{"formula": "Sr₂CaPdPt₈", "sg": "R3̄m, no. 166", "xc": "ML-r2SCAN meta-GGA", "E_f [eV per atom]": -0.80}
{"formula": "In₂Sb₂SO₅", "sg": "P1̄, no. 2", "xc": "ML-r2SCAN+rVV10", "E_f [eV per atom]": -1.43}
{"formula": "Nd₂Co₂P₂N", "sg": "C2/m, no. 12", "xc": "ML-r2SCAN meta-GGA", "E_f [eV per atom]": -1.11}
{"formula": "Nb₃WSe₂S₆", "sg": "Imm2, no. 44", "xc": "ML-r2SCAN+rVV10", "E_f [eV per atom]": -1.09}
{"formula": "ScSi₃N₅", "sg": "Pccn, no. 56", "xc": "ML-HSEsol", "E_f [eV per atom]": -1.38}
{"formula": "HoSbTe₃", "sg": "R3̄m, no. 166", "xc": "ML-r2SCAN+D4", "E_f [eV per atom]": -0.85}
{"formula": "Cr₃Si₂Ag₂₇O₂₃", "sg": "P3̄, no. 147", "xc": "ML-r2SCAN meta-GGA", "E_f [eV per atom]": -0.82}
{"formula": "Ni₂Fe₁₃", "sg": "P1̄, no. 2", "xc": "ML-r2SCAN meta-GGA", "E_f [eV per atom]": -0.01}
{"formula": "Au₈GaSi₂", "sg": "C2/m, no. 12", "xc": "ML-r2SCAN meta-GGA", "E_f [eV per atom]": 0.00}
{"formula": "NaAsTe", "sg": "Pnma, no. 62", "xc": "ML-r2SCAN+rVV10", "E_f [eV per atom]": -0.50}
{"formula": "SrCoAsH", "sg": "P4/nmm", "xc": "ML-r2SCAN meta-GGA", "E_f [eV per atom]": -0.69}
{"formula": "Ca₂Ni₂Cl₅", "sg": "P3̄1m, no. 162", "xc": "ML-r2SCAN meta-GGA", "E_f [eV per atom]": -1.75}